Compound	Space group	Method	Result
RbCd(CO3)F	#188	ML-DFT (r2SCAN)	maximum longitudinal piezoelectric voltage coefficient g33* 13 mV m/N
Mn5GeS5	#12	ML-DFT (r2SCAN)	volume-normalized absorption cross section of a small nanosphere in water (400–700 nm) 13.5 μm²/μm³
Nd2(SO4)3	#15	ML-DFT (r2SCAN)	E-modulus 80 GPa
Y3PC3	#123	ML-DFT (r2SCAN)	λ_dip (reflectance) 443 nm